Machine-learning estimates, not calculations

Within surrogate r2SCAN+rVV10, monoclinic Ni3Sn4(100) on top of cubic ScPt3(100) is found to have a work of separation of 3.47 J/m². calcium(001) in contact with lithium niobate (11−20) was studied in surrogate r2SCAN+rVV10 (remark: this method failed a lab check: a work of adhesion's change between two substrates), where its work of separation equals 1.72 J/m². Pnma GeS(100) on Fm-3m Rb2O(110) was studied in surrogate r2SCAN+rVV10, where its work of separation equals 0.79 J/m². I4/m Hf5Te4(110) on P6/mmm TaB2(0001) was studied in surrogate r2SCAN+rVV10, where its work of separation equals 2.19 J/m².